Neural-network predictions for possibly hypothetical materials.

Ba<sub>3</sub>HfTe<sub>5</sub> (C2, #5); ML-r²SCAN+rVV10; predicted band gap: 0.93 eV
Ga<sub>6</sub>Ni<sub>16</sub>Si<sub>7</sub> (Fm-3m, #225); ML-DFT-r2SCAN; predicted band gap: 0.00 eV
TeNb<sub>2</sub>O<sub>6</sub> (Pbcn, #60); ML-r²SCAN+U; predicted band gap: 2.33 eV
Y<sub>4</sub>MgGa (F-43m, #216); ML-DFT-r2SCAN; predicted band gap: 0.00 eV
Li3P3TeO12 (P1); ML-DFT-r2SCAN; predicted band gap: 3.82 eV
ScCo4Sn6 (I-42m); ML-DFT-r2SCAN; predicted band gap: 0.00 eV
PdTi<sub>39</sub>N<sub>40</sub> (I4, #79); ML-DFT-r2SCAN; predicted band gap: 0.00 eV
MgSc<sub>8</sub>Al<sub>3</sub>Ge<sub>12</sub> (P3, #143); ML-DFT-r2SCAN; predicted band gap: 0.00 eV